Sr3TeSe3O3 (P-4n2), (001) surface by ML-DFT (r2SCAN) -> surface formation energy 0.43 J m⁻²